The following values are all machine-learning estimates of the named functional's results, rather than calculations or measurements. Some random noise has been added.

For the Ag(111)/Ta-ended tungsten carbide-type TaN(0001) stack with 0.86 ML of C between the layers (remark: not checked against measurements), we find the ML-r2SCAN film-substrate work of separation (including relaxation, with the impurity remaining on the surface where it is more stable) to be 0.9 J/m².
If you need the relaxed adhesion energy (work per area to split the interface, minimized over which surface keeps the impurity) for the Sb(0001)/Re-ended ReB2(0001) (rhenium diboride structure) boundary decorated with 3.4e14 atoms/cm² of C (remark: not checked against measurements), ML-r2SCAN gives 1.2 J/m².
The relaxed work of separation (impurity left on the energetically preferred surface) that ML-r2SCAN+rVV10 assigns to the Rh(001)/polar orthorhombic hafnia-type ZrO2(100) boundary decorated with 1.1e15 C atoms per square centimetre (remark: this method failed a lab check: a work of adhesion's change between two substrates) is 0.78 J/m².
Applied to the Pt(111)/fluorite-type CeO2(111) junction incorporating 7.9 atoms/nm² of H (remark: not checked against measurements), ML-r2SCAN gives the work of separation (relaxed, with the impurity staying on whichever surface gives the lower energy) as 0.61 J/m².
Modelling an interface holding C at an areal density of 3.2 nm^-2 between Na(110) and TaN-ended TaN(0001) (ε-TaN structure) (remark: not checked against measurements) with ML-r2SCAN, one finds that the work of separation (relaxed, with the impurity staying on whichever surface gives the lower energy) is about 1.7 J/m².
We report the ML-r2SCAN+rVV10 work of adhesion (energy per area to part the interface into relaxed surfaces, leaving the impurity where the energy is lower) for the Au(111)/rhenium trioxide-type ReO3(110) interface after the addition of O at an areal density of 10.1 nm^-2 (remark: this method has passed no lab check, and failed one on pairs that react) as about 0.4 J/m².
For reference, the ML-r2SCAN film-substrate work of separation (including relaxation, with the impurity remaining on the surface where it is more stable) for the NiAl(110)/WSi-ended W5Si3-type W5Si3(110) interface with S impurities at 1.3e15 cm⁻² (remark: not checked against measurements) is 1.56 J/m².
Question: For a layer of Ti(0001) on a substrate of Ga-ended Ti2GaC(0001) (211 MAX structure) with 0.86 ML of S sandwiched between them (remark: this method has passed no lab check, and failed one on pairs that react), what is the work of separation after relaxation in ML-r2SCAN+rVV10? Answer: 1.03 J/m2.
For a system consisting of the RuAl(110)/YAlO3(100) (orthorhombic perovskite structure) interface with 10.5 atoms/nm² of Cr (remark: this method failed a lab check: a work of adhesion's change between two substrates), the ML-r2SCAN+rVV10 impurity-modified work of separation is 2.1 J/m².
With the ML-r2SCAN functional, the film-substrate work of separation (including relaxation, with the impurity remaining on the surface where it is more stable) for Co(0001) deposited over 5.5e14 Zr atoms per square centimetre on rock salt-type TaN(110) (remark: not checked against measurements) works out to 4.2 J/m2.
ML-r2SCAN predicts the relaxed separation energy per unit area for Ir(001) bonded to Li2SiO3(100) (lithium metasilicate structure) with Zr at 4.7 atoms per nm² in between (remark: not checked against measurements) to be 1.66 J/m2.
Next is Pd(111) on rhombohedral MoB2-type MoB2(10-14) with 1.25 ML of Zr between them (remark: not checked against measurements), where ML-r2SCAN puts the relaxed separation energy per unit area at 4.5 J/m2.
The separation energy per unit area (after relaxation, impurity kept on the side that minimizes the energy) that ML-r2SCAN assigns to an overlayer of Li(110) on ζ-Fe2N-type Mo2C(111) with H at 2/3 monolayer coverage at the buried interface (remark: not checked against measurements) is 2.53 J/m².
